Surrogate-model predictions

ML-predicted HSE06 predicts that yttrium substituting for titanium paired with a hydrogen interstitial in antiferrodistortive SrTiO3 has a binding energy of the neutral pair of 2.99 eV.
estimated HSE06 gives one Y atom in place of a host Si atom adjacent to a single Hf atom replacing Si in beta-Si3N4 a binding energy with the Fermi level at mid-gap of 0.05 eV.
estimated r2SCAN predicts that Sn_Zr with a neighbouring V_Zr in ZrN (rock-salt) has a diffusion barrier of 3.58 eV.
ML-estimated HSE06 gives a nearest-neighbor pair of an extra, interstitial C atom and Ti in place of one Zn atom in wurtzite ZnO a binding energy for all-neutral constituents of 0.51 eV.
surrogate HSE06 gives the N_As-C_i pair in In0.5Ga0.5As, with In and Ga in alternate (001) planes (the real alloy is mostly random) an association energy for N_As(0) + C_i(0) → N_As–C_i(0) of 1.2 eV.
ML-estimated HSE06 gives a C_N substitution next to gallium on the boron site in h-BN a binding energy for all-neutral constituents of 0.01 eV.
estimated r2SCAN predicts that interstitial As diffusion in GeO2 (P42/mnm) (rutile, charge +3) has a diffusion barrier of 2.08 eV.
ML-predicted HSE06 predicts that a Mg_Zr substitution paired with Zn on the Zr site in HfZrO4 (Pc) (an ordered alloy) has a stabilization energy of the pair in Mg_Zr(+1) + Zn_Zr(0) → Mg_Zr–Zn_Zr(+1) of 1.24 eV.
surrogate HSE06 predicts that one O atom in an interstitial position as a nearest neighbour of an empty As lattice site in zinc-blende AlAs has a pair binding energy at total charge -1 of 1.37 eV.
surrogate HSE06 predicts that a nearest-neighbor pair of a Na interstitial and the O vacancy in ferroelectric orthorhombic HfO2 (remark: shallow levels aren't counted) has a ε(-1/-3) above the valence band maximum of 5.82 eV.
ML-predicted HSE06 gives the nearest-neighbour configuration of W substituting for Ga and Zr at a site normally held by Ga in β-Ga2O3 a binding energy of the +2 complex of -0.3 eV.
estimated HSE06 predicts that an extra Co atom between lattice sites and Zr occupying one Be site on neighbouring sites in wurtzite BeO has a binding energy (positive if they attract) (Zr_Be(+1) + Co_i(+1) → Zr_Be–Co_i(+2)) of 0.01 eV.